| Compound | Space group | System | Functional | Formation energy E_f [eV] |
|---|---|---|---|---|
| orthorhombic titania | Cmcm | V_O^{×} defect, at the O-rich extreme | ML-r²SCANh | 5.16 |
| Ta2Ir3Zn | P4/mmm | neutral Zn vacancy, Zn-rich | ML-DFT-r2SCAN | 1.75 |
| monoclinic Sc2MoO6 | P21/c | V_O^{×} defect, at the O-rich extreme | ML-DFT-r2SCAN | 4.08 |
| trigonal Rb3EuSb2O6 | P-3m1 | V_O^{×} defect, at the O-rich extreme | ML-DFT-r2SCAN | 3.41 |
| orthorhombic AuGeN | Pca21 | V_N^{×} defect, at the N-rich extreme | ML-DFT-PBEsol | 1.89 |
| MgBe7Se8 | F-43m | neutral Se vacancy, Se-rich | ML-DFT-r2SCAN | 4.63 |
| tetragonal FeNiPt6 | P4/mmm | V_Ni^{×} defect, at the Ni-rich extreme | ML-DFT-r2SCAN | 0.75 |
| TeO2 | P42/mnm | neutral O vacancy, O-rich | ML-r²SCAN+U | 1.69 |
| tetragonal Ta3Si | I-4 | V_Si^{×} defect, at the Si-rich extreme | ML-DFT-r2SCAN | 4.03 |
| orthorhombic Sr2Y2O5 | Ima2 | V_Sr^{×} defect, at the Sr-rich extreme | ML-DFT-r2SCAN | 7.86 |
| rhombohedral CaAg4Sb2 | R-3m | V_Ca^{×} defect, at the Ca-rich extreme | ML-DFT-r2SCAN | 2.59 |
| hexagonal AlNbAs2 | P63/mmc | V_As^{×} defect, at the As-rich extreme | ML-DFT-r2SCAN | 3.03 |
| rhombohedral CoPt2Ni | R-3m | V_Co^{×} defect, at the Co-rich extreme | ML-DFT-r2SCAN | 1.26 |
| orthorhombic PrAsO3 | Pnma | V_O^{×} defect, at the O-rich extreme | ML-DFT-HSE06 | 3.96 |
| CdNi3S4 | P42/m | neutral Ni vacancy, Ni-rich | ML-r²SCAN+rVV10 | 1.80 |
| monoclinic Hf2Se5 | P21/m | V_Se^{×} defect, at the Se-rich extreme | ML-r²SCAN+rVV10 | 0.73 |
| orthorhombic MoNiPt2 | Pmmn | V_Ni^{×} defect, at the Ni-rich extreme | ML-DFT-r2SCAN | 1.49 |
| monoclinic Mg2NiTa2O8 | C2/c | V_O^{×} defect, at the O-rich extreme | ML-DFT-r2SCAN | 6.08 |
| rhombohedral Mn3CrO8 | R-3m | V_O^{×} defect, at the O-rich extreme | ML-DFT-r2SCAN | 2.04 |
| monoclinic Ra2Sr4Hg6O9 | Cc | V_Hg^{×} defect, at the Hg-rich extreme | ML-DFT-r2SCAN | 1.48 |
| monoclinic RbNaZrTe3 | C2/c | V_Te^{×} defect, at the Te-rich extreme | ML-r²SCAN+rVV10 | 3.16 |
| Y3CuSnS7 | P63 | neutral Sn vacancy, Sn-rich | ML-DFT-r2SCAN | 3.47 |
| rhombohedral Y3Ge2 | R-3 | V_Ge^{×} defect, at the Ge-rich extreme | ML-DFT-r2SCAN | 3.08 |
| orthorhombic ScSbS | Pnma | V_Sb^{×} defect, at the Sb-rich extreme | ML-r²SCAN+rVV10 | 0.23 |
| hexagonal ZrTiGe | P-62m | V_Zr^{×} defect, at the Zr-rich extreme | ML-DFT-r2SCAN | 3.83 |
| monoclinic Mg7Be8InS16 | P2 | V_In^{×} defect, at the In-rich extreme | ML-r²SCAN+rVV10 | -0.03 |
| cubic Cu3PaSe4 | P-43m | V_Cu^{×} defect, at the Cu-rich extreme | ML-DFT-r2SCAN | 0.20 |
| rhombohedral Y3InO6 | R-3 | V_O^{×} defect, at the O-rich extreme | ML-DFT-r2SCAN | 5.45 |
| tetragonal NiZn2InS4 | I-42m | V_S^{×} defect, at the S-rich extreme | ML-DFT-r2SCAN | 2.86 |
| rhombohedral K3YCr6O19 | R3 | V_O^{×} defect, at the O-rich extreme | ML-DFT-r2SCAN | 2.29 |
| orthorhombic CaAuAl | Pnma | V_Al^{×} defect, at the Al-rich extreme | ML-DFT-r2SCAN | 1.38 |
| monoclinic Mg3ZnSi | C2 | V_Si^{×} defect, at the Si-rich extreme | ML-DFT-r2SCAN | 1.07 |